Estimated by a model fitted to DFT

Q: What does estimated HSE06 give for Cl on C's site next to interstitial K in 4H-SiC in P63mc?
A: The E$_b$ for neutral pair from neutral constituents (positive = bound) is 1.46 eV.